Estimates from a network trained on simulations for real and hypothetical materials

When an AuIn$_{2}$ (111) contact to BiOCl monolayer is calculated with ML-r2SCAN+rVV10 with HSE06 band edges (remark: this method failed a lab check), the Schottky barrier height for electrons is -0.3 eV.

We ran ML-r2SCAN+rVV10 with HSE06 band edges on a Pd (100) contact to TiS$_{3}$ monolayer (remark: this method failed a lab check) and found that its Schottky barrier height for electrons is 0.3 eV.

When a Pb (111) contact to MoSe$_{2}$ monolayer is calculated with ML-r2SCAN+rVV10 with HSE06 band edges (remark: this method failed a lab check), the Schottky barrier height for electrons is 0.5 eV.

When an IrTe$_{2}$ contact to phosphorene monolayer is calculated with ML-r2SCAN+rVV10 with HSE06 band edges (remark: this method failed a lab check), the Schottky barrier height for electrons is 1.1 eV.